Machine-learning estimates, not calculations

At the ML-hybrid DFT (HSE06) level, an O<sub>N</sub>-Li<sub>i</sub> pair in wurtzite gallium mononitride in P6<sub>3</sub>mc shows a binding energy for neutral defects (energy released on pairing) of -0.33 eV.

At the ML-predicted hybrid DFT (HSE06) level, a B<sub>Al</sub>-Mg<sub>Al</sub> pair in corundum (aluminum(III) oxide) shows a binding energy for neutral defects (energy released on pairing) of 0.98 eV.

According to surrogate hybrid DFT (HSE06), a Zn<sub>Ge</sub>-Ge<sub>i</sub> pair in diamond-cubic germanium has a binding energy for Zn<sub>Ge</sub><sup>-2</sup> + Ge<sub>i</sub><sup>+2</sup> → (Zn<sub>Ge</sub>–Ge<sub>i</sub>)<sup>0</sup> (energy released on pairing) of 1.9 eV.

At the ML-hybrid DFT (HSE06) level, a Ge<sub>Si</sub>-Li<sub>i</sub> pair in 4H-carborundum shows a binding energy for Fermi level at the conduction band minimum (energy released on pairing) of 0.07 eV.

According to ML-hybrid DFT (HSE06), a P<sub>O</sub>-W<sub>Hf</sub> pair in baddeleyite-type hafnium(IV) oxide has a binding energy for P<sub>O</sub><sup>-1</sup> + W<sub>Hf</sub><sup>+1</sup> → (P<sub>O</sub>–W<sub>Hf</sub>)<sup>0</sup> (energy released on pairing) of 1.2 eV.

According to estimated hybrid DFT (HSE06), a Mg<sub>Ga</sub>-Mo<sub>Ga</sub> pair in zinc blende gallium monoarsenide has a binding energy for Mg<sub>Ga</sub><sup>-1</sup> + Mo<sub>Ga</sub><sup>0</sup> → (Mg<sub>Ga</sub>–Mo<sub>Ga</sub>)<sup>-1</sup> (energy released on pairing) of 0.09 eV.

At the ML-hybrid DFT (HSE06) level, a C<sub>O</sub>-Li<sub>i</sub> pair in zincite (zinc monoxide) shows a binding energy for Fermi level in the middle of the gap (energy released on pairing) of 0.2 eV.

At the surrogate hybrid DFT (HSE06) level, an As<sub>Si</sub>-Li<sub>i</sub> pair in α-quartz silicon(IV) oxide in P3<sub>2</sub>21 shows a binding energy for Fermi level in the middle of the gap (energy released on pairing) of 0.79 eV.

According to ML-hybrid DFT (HSE06), an Ag<sub>Si</sub>-P<sub>Ge</sub> pair in zinc blende SiGe (ordered arrangement of the alloy atoms) has a binding energy for Fermi level at the valence band maximum (energy released on pairing) of 0.64 eV.

According to ML-predicted hybrid DFT (HSE06), a Zn<sub>Si</sub>-N<sub>i</sub> pair in c-elemental silicon has a binding energy for Zn<sub>Si</sub><sup>0</sup> + N<sub>i</sub><sup>+1</sup> → (Zn<sub>Si</sub>–N<sub>i</sub>)<sup>+1</sup> (energy released on pairing) of 1.51 eV.

At the ML-hybrid DFT (HSE06) level, a C<sub>i</sub>-Fe<sub>i</sub> pair in cubic boron nitride shows a binding energy for Fermi level at the valence band maximum (energy released on pairing) of -1.19 eV.

At the estimated hybrid DFT (HSE06) level, a Mn<sub>Al</sub>-H<sub>i</sub> pair in wurtzite aluminium nitride shows a binding energy for Fermi level at the valence band maximum (energy released on pairing) of -1.01 eV.